In YbB0.05Bi1.95ClO4 the ML-estimated shear modulus μ is 36 gigapascals at room temperature.
Sr<sub>2</sub>Si<sub>2</sub>SeO<sub>7</sub> (space group P-42<sub>1</sub>m) features an ML-estimated dielectric constant of 7.7.
The ML-estimated volume per atom V₀ of ScCuH<sub>2</sub> (scandium copper hydride) is close to 9.4 Å³.
Importantly, the ML-estimated band-gap energy of Ga<sub>0.4</sub>Lu<sub>1.6</sub>O<sub>3</sub> (gallium lutetium oxide) is 5.44 eV.